Surrogate-model predictions

TaN (10-10) [P-6m2] deposited on KHoS2 (10-14)
functional: ML-r2SCAN+rVV10
remark: this method failed a lab check: work of separation
work of separation W_sep: 0.76 J/m²

P-3m1 NiTe2(0001) on I41/amd ScVO4(101)
functional: ML-r2SCAN+rVV10
remark: this method failed a lab check: work of separation
work of separation W_sep: 0.42 J/m²

CoAl(110) on TeO2(101) (paratellurite structure)
functional: ML-r2SCAN+rVV10
remark: this method failed a lab check: a work of adhesion's change between two substrates
work of separation W_sep: 1.75 J/m²

Zr5Te4 (100) deposited on CuGaSe2 (110)
functional: ML-r2SCAN+rVV10
remark: this method failed a lab check: work of separation
work of separation W_sep: 0.9 J/m²